ML-r2SCAN predicts that Ag2ZnIn2Se5 (Cm) has a static dielectric constant κ of 11.6. ML-r²SCAN+U, with HSE06's ε∞ predicts that La2MoO6 (P-1, #2) has a static dielectric constant κ of 19.7. ML-HSE06 gives ZrSn3O8 (P2/c, #13) a static dielectric constant κ of 13.8. ML-r²SCAN+U and HSE06 gives Ba2WF8 (C2/c) a static dielectric constant κ of 8.3. ML-r²SCANh predicts that Ag2CdMg3Ga2S8 (P1, #1) has a static dielectric constant κ of 7.4. ML-r2SCAN predicts that BeSe (beryllium selenide) (F-43m, #216) has a static dielectric constant κ of 7.4. ML-PBEsol+U predicts that Sc10MoW3O24 (P31m) has a static dielectric constant κ of 23.7. ML-r2SCAN predicts that SrTi(PO4)2 (C2/m, #12) has a static dielectric constant κ of 15.2.